TiFeO(PO<sub>4</sub>) (space group Pnma, no. 62), (0 0 1) slab, from the bulk band edges / ML-DFT-HSE06 / ionization potential 5.41 eV
CaIrO<sub>4</sub> (space group Pbcn, no. 60), (1 1 1) slab, from the bulk band edges / ML-DFT-r2SCAN / ionization potential 6.31 eV
La<sub>2</sub>O<sub>2</sub>(TeN<sub>2</sub>) (space group P-3m1, no. 164), (10-10) slab, from the bulk band edges / ML-DFT-HSE06 / ionization potential 4.38 eV
Sn<sub>6</sub>Sb<sub>6</sub>Te<sub>7</sub>S<sub>14</sub> (space group P-1, no. 2), (0 0 1) slab, from the bulk band edges / ML-DFT-r2SCAN / ionization potential 5.28 eV
ordered Ga<sub>0.5</sub>Al<sub>0.5</sub>Sb (space group Pmma, no. 51), (1 0 0) slab, from the bulk band edges / ML-DFT-HSE06 / ionization potential 4.86 eV
Cs3La3US8 (space group R-3m), (11-26) face, from the bulk band edges / ML-DFT-HSE06 / ionization potential 4.43 eV
Na3GaS3 (space group P21/c), (100) surface, from the bulk band edges / ML-DFT-HSE06 / ionization potential 5.47 eV
CaBe3TeAsP2 (space group P-1), (001) surface, from the bulk band edges / ML-DFT-HSE06 / ionization potential 4.86 eV
K<sub>2</sub>C<sub>4</sub>O<sub>2</sub>S<sub>2</sub>·2H<sub>2</sub>O (space group P2<sub>1</sub>/c, no. 14), (1 0 1) slab, from the bulk band edges / ML-DFT-HSE06 / ionization potential 5.39 eV
LiCd(CO<sub>3</sub>)(OH) (space group Pmn2<sub>1</sub>, no. 31), (1 0 0) slab, from the bulk band edges / ML-DFT-r2SCAN / ionization potential 6.65 eV
Li<sub>4</sub>TiIrO<sub>6</sub> (space group C2, no. 5), (1 0 0) slab, from the bulk band edges / ML-DFT-HSE06 / ionization potential 4.84 eV
Ca<sub>3</sub>RuO<sub>5</sub> (space group Pmma, no. 51), (1 0 0) slab, from the bulk band edges / ML-DFT-r2SCAN / ionization potential 3.13 eV
CsNa2Pa3Ge2O13 (space group C2/c), (001) surface, from the bulk band edges / ML-DFT-r2SCAN / ionization potential 5.49 eV
Ni<sub>2</sub>MnSbO<sub>6</sub> (space group P1, no. 1), (1 3 1) slab, from the bulk band edges / ML-r2SCAN+U / ionization potential 6.30 eV
GaGe6As (space group I-42m), (102) surface, from the bulk band edges / ML-r2SCAN+rVV10 / ionization potential 4.79 eV
Ba<sub>2</sub>SnS<sub>4</sub> (space group Ama2, no. 40), (1 0 0) slab, from the bulk band edges / ML-r2SCAN+rVV10 / ionization potential 4.96 eV